Surrogate-model predictions for possibly hypothetical materials (not first-principles results)

When the (101) surface of Sr7Ca4W2Tc2O24 in I41/a is calculated with ML-r²SCAN, the ionization energy is 4.60 eV.